Learned estimates of DFT results (not simulated directly).

formula & space group & system & method & remark & result \\
\hline
amorphous Si–Sc–O–N (32.3 at.% Si, 6.2 at.% Sc, 36.9 at.% O and 24.6 at.% N) & - & - & ML-r2SCAN & a learned potential made the glass & predicted band gap including tail states 3.1 eV \\
Zn3Pb4 & C2/m, No. 12 & - & ML-PBEsol & - & predicted band gap Eg 0.0 eV \\
HgSnS & Cmme & (110) surface & ML-r2SCAN & - & γ_surf 0.2 J/m2 \\
Sc6NbNi6Mo2 & C2/c, No. 15 & - & ML-r2SCAN & - & predicted band gap Eg 0.0 eV \\
Sb(0001) on a LaGaO3(100) substrate & - & - & ML-r²SCAN+rVV10 with HSE06 band edges & - & barrier height ΦBn 2.2 eV \\
HgBiAlSe4 & I-4, No. 82 & - & ML-r²SCAN+rVV10 & - & me* 0.5 m_0 \\
AgZn2AlS4 & I-42m, No. 121 & Ba_Ag center & ML-HSE06 & further charges may be stable & (0/+) thermodynamic transition level above the valence band edge 3.1 eV \\
CsCuO2 & R-3 & - & ML-r²SCAN+U & - & bulk elastic modulus 28 GPa \\
MgS0.1875Se0.8125/In0.125Al0.875As0.125P0.875 interface, pseudomorphic on AlAs0.3125P0.6875(001) & - & - & ML-HSE06 with spin–orbit coupling & this method failed a lab check & Ec(In0.125Al0.875As0.125P0.875) - Ec(MgS0.1875Se0.8125) -0.3 eV \\
crystalline Ti3V–ZrO2 interface & - & - & ML-r2SCAN & a learned potential made the glass; this method failed a lab check & effective work function 3.6 eV \\
Cu2P2O7 (copper pyrophosphate) & Fdd2, No. 43 & neutral V_O center, O-rich & ML-r2SCAN & - & ΔEf 3.4 eV \\
MnNi2Al & P-3m1 & (10-12) surface & ML-r2SCAN & - & vacuum work function 4.6 eV \\